Compound	Symmetry	Functional	E_onset (direct absorption, α = 1/μm) [eV]
Ni7(UO3)6F2	No. 4	ML-r2SCAN+U shifted to the HSE06 gap	2.42
Cu2HgSiSe3S	No. 31	ML-r2SCAN shifted to the HSE06 gap	1.15